Estimates, from a fitted model

CaMgAsF displays an ML-estimated atomic volume of 18.85 Å³.
Product: HInO5Se
ML-estimated volume per atom: 12.45 Å³
F3H6I3O3SSe2 has an ML-estimated mean atomic volume of 18.51 Å³ per atom.
Typical value at room temperature, ML-estimated volume per atom of Ca4I2O21Pb6Te6 (P6_3/m, #176): 18.30 Å³
In the case of BiPPdSe6, the room-temperature ML-estimated volume per atom is 26.3 Å³/atom.
Au4Dy3Ge4 displays an ML-estimated volume per atom of 19.75 Å^3.
"CuFH9O4Se","ML-estimated volume per atom","9.1 Å³"
Input parameters for GdLiO12V4: ML-estimated volume per atom = 13.87 Å^3
Typical value at room temperature, ML-estimated volume per atom of AuDyF: 19.65 Å^3
Slide 4: Al2O4SiTe at a glance
ML-estimated volume per atom V₀: 16.7 Å³/atom
Moreover, BaAsTe has an ML-estimated volume per atom V₀ of 33.6 Å³ per atom.
What's the ML-estimated mean atomic volume of As4Co3F4K2O12? It's 13.70 Å³.